Values estimated by a neural network for materials that may not exist (not calculations)

W2SBr4Cl4O (I4) by ML-r2SCAN+rVV10 and r2SCAN => largest clamped film e31f 0.132 C/m²